Surrogate-model predictions

surrogate HSE06 gives Mo migration by the interstitial mechanism in GeO2 (P42/mnm) (rutile, charge 0) a migration barrier of 1.58 eV.
ML-predicted HSE06 predicts that a nearest-neighbor pair of Be replacing an Al atom and a B_Al substitution in zinc-blende AlAs has a binding energy (positive if they attract) (B_Al(0) + Be_Al(-1) → B_Al–Be_Al(-1)) of -0.06 eV.
ML-HSE06 predicts that the Nb-on-Cu substitution immediately neighbouring substitutional W on the Cu site in cuprite Cu2O has a binding energy for all-neutral constituents of 0.13 eV.
ML-HSE06 gives interstitial Mn next to interstitial Ni in rutile SnO2 (P42/mnm) a binding energy, neutral complex from neutral partners of 0.63 eV.
ML-predicted HSE06 gives Y on the Hf site paired with a F interstitial in Hf0.5Zr0.5O2 in hafnia's polar orthorhombic form, with Hf and Zr in alternate (001) planes (remark: shallow levels aren't counted) a transition level above valence band (+1/0) of 0.69 eV.
ML-predicted HSE06 gives Cl on Te's site next to P on Te's site in zinc-blende CdTe (F-43m) a charge-neutral pair binding energy of 1.88 eV.
ML-HSE06 gives the first-neighbour pair formed by an interstitial Cr atom and a single Mg atom replacing Si in 4H-SiC a binding energy (positive if they attract) (Mg_Si(-1) + Cr_i(+1) → Mg_Si–Cr_i(0)) of 2.69 eV.
surrogate HSE gives a pair made of an interstitial vanadium atom and a Co substitutional in cubic C (Fd-3m, cubic) a binding energy (positive if they attract) (Co_C(-1) + vanadium_i(+1) → Co_C–vanadium_i(0)) of 3.63 eV.
ML-predicted HSE06 predicts that Ti on B's site next to interstitial K in cubic BN has a complex binding energy, Ti_B(+1) + K_i(+1) → Ti_B–K_i(+2) of -0.33 eV.
ML-HSE06 predicts that substitutional Ta on the Hf site next to substitutional W on the Hf site in monoclinic HfO2 (P21/c) (remark: shallow levels aren't counted) has a ε(+2/+1) − E_V of 3.28 eV.
ML-HSE06 predicts that As migration by the interstitial mechanism in ZrO2 (P42/nmc) (tetragonal, charge +5) has an energy barrier for diffusion (excluding formation) of 2.84 eV.
ML-estimated HSE06 predicts that Na on Ga's site next to Si on As's site in zinc-blende GaAs (F-43m) has a neutral-state association energy of 0.64 eV.
ML-estimated HSE06 gives substitutional In on the Ga sublattice next to Y in place of one Ga atom in wurtzite GaN (P63mc) a binding energy of the complex formed via In_Ga(0) + Y_Ga(0) → In_Ga–Y_Ga(0) of -0.05 eV.
surrogate HSE06 gives the 1NN complex of an extra K atom between lattice sites with one F atom in an interstitial position in α-quartz SiO2 (P3221) an association energy for F_i(0) + K_i(+1) → F_i–K_i(+1) of 0.4 eV.
surrogate HSE06 gives the N interstitial and the C_Al substitutional defect side by side in α-Al2O3 an equilibrium binding energy at mid-gap of 3.39 eV.
ML-estimated HSE06 predicts that a nearest-neighbor pair of a Li interstitial and an extra, interstitial Li atom in diamond-cubic Ge has a binding energy (positive if they attract) (Fermi level at the valence band's top) of -0.24 eV.
surrogate HSE06 gives the nearest-neighbour configuration of Ag on the Sn sublattice and interstitial F in litharge-type SnO a binding energy (positive if they attract) (Ag_Sn(0) + F_i(-1) → Ag_Sn–F_i(-1)) of 0.42 eV.
estimated HSE06 gives a complex of Mg occupying one Al site and Se occupying one N site at nearest-neighbour separation in wurtzite AlN (remark: shallow levels aren't counted) a transition level above valence band (+2/0) of 0.66 eV.
ML-estimated HSE06 gives an extra Cr atom between lattice sites with Li at a site normally held by Si as its nearest neighbour in β-Si3N4 a binding energy (positive if they attract) (Li_Si(-3) + Cr_i(+1) → Li_Si–Cr_i(-2)) of 3.1 eV.
ML-HSE06 predicts that Ge in place of one Y atom paired with Mo on the Y site in bixbyite Y2O3 has a binding energy (positive if they attract) (Ge_Y(-1) + Mo_Y(+1) → Ge_Y–Mo_Y(0)) of 0.75 eV.
ML-HSE06 predicts that the Ta_Be substitutional defect with the Li_Be substitutional defect as its nearest neighbour in wurtzite BeO has a pair binding energy (Li_Be(-1) + Ta_Be(-2) → Li_Be–Ta_Be(-3)) of -0.92 eV.
ML-predicted r2SCAN gives migration of interstitial Se in In2O3 (Ia-3) (bixbyite, charge +2) a rate-limiting migration barrier of 1.38 eV.
surrogate HSE06 gives a complex of Ga in place of one Zn atom and Sc substituting for Zn in zinc-blende ZnS a binding energy (Fermi level at mid-gap) of -0.29 eV.
estimated r2SCAN gives Cd_Ru + V_Ru complex in Ru (hcp) a rate-limiting migration barrier of 2.44 eV.
ML-predicted HSE06 predicts that one As atom in place of a host O atom adjacent to B on the Ti sublattice in rutile TiO2 (P42/mnm) has a defect-pair binding energy for As_O(-1) + B_Ti(-1) → As_O–B_Ti(-2) of 0.95 eV.
ML-estimated HSE06 predicts that the Ta_Mo-Te_S complex in bulk 2H-MoS2 (remark: shallow levels aren't counted) has a thermodynamic 0/-1 level above the valence band of 0.24 eV.
ML-HSE06 predicts that an extra Fe atom between lattice sites as a nearest neighbour of an extra N atom between lattice sites in bixbyite Sc2O3 (remark: shallow levels aren't counted) has a E_C − ε(+2/+1) of 3.79 eV.
surrogate HSE06 predicts that vanadium migration by the interstitial mechanism in La2O3 (P-3m1) (hexagonal, charge +1) has a migration barrier of 1.34 eV.